Machine-learning estimates, not calculations

Within ML-predicted DFT-HSE06, Cu incorporated on the Ga sublattice neighboring an interstitial Ni atom (Cu_Ga–Ni_i) in β-Ga2O3 in C2/m (remark: shallow levels aren't counted) is found to have a donor level (1+/0) above Ev of 1.92 eV. Zr on Si's site next to interstitial vanadium (V, which isn't a vacancy) in α-quartz SiO2 in P3221 was studied in ML-predicted DFT-HSE06, where its pair binding energy (positive means attraction) for Fermi energy at the conduction band edge equals 0.83 eV.